Estimates for ideal, clean interfaces

ML-r²SCAN+rVV10 gives Pm-3m SrTl(110) on P4mm PbTiO3(210) (remark: this method failed a lab check: work of separation) a work of separation W_sep of 1.67 J/m2. ML-r²SCAN+rVV10 gives an Os(0001)/TiAl-ended antiperovskite-type Ti3AlC(111) stack (remark: this method has passed no lab check, and failed one on pairs that react) a work of separation W_sep of 5.76 J/m2. ML-r²SCAN+rVV10 predicts that I4/mcm Mo5Ge3(110) on Pm-3m YAg(110) has a work of separation W_sep of 2.72 J/m2. ML-r²SCAN+rVV10 gives the CuAl2(110)/TiRu(100) interface a work of separation W_sep of 5.01 J/m2. ML-r²SCAN+rVV10 gives RuAl(110) on TiSi2(111) (C49 structure) (remark: this method has passed no lab check, and failed one on pairs that react) a work of separation W_sep of 3.76 J/m2. ML-r²SCAN+rVV10 gives the tetragonal YSi2(001)/Rb2HgO2(001) interface (remark: this method failed a lab check: work of separation) a work of separation W_sep of 0.35 J/m2. ML-r²SCAN+rVV10 predicts that the V3Sn(110)/SrSn(010) interface has a work of separation W_sep of 1.89 J/m2. ML-r²SCAN+rVV10 gives P-43m Cu3NbS4(100) on Pnma CaSnO3(010) a work of separation W_sep of 1.05 J/m2. ML-r²SCAN+rVV10 predicts that the CoGe(001)/HfC(100) interface has a work of separation W_sep of 2.84 J/m2. ML-r²SCAN+rVV10 gives the SrPd5(0001)/Mo2C(010) interface a work of separation W_sep of 4.1 J/m2. ML-r²SCAN+rVV10 gives I4/mmm Hf3Te2(001) on Fm-3m Al(111) a work of separation W_sep of 0.42 J/m2. ML-r²SCAN+rVV10 gives Pd(001) on N-ended TaN(11−21) (ε-TaN structure) (remark: this method has passed no lab check, and failed one on pairs that react) a work of separation W_sep of 3.31 J/m2.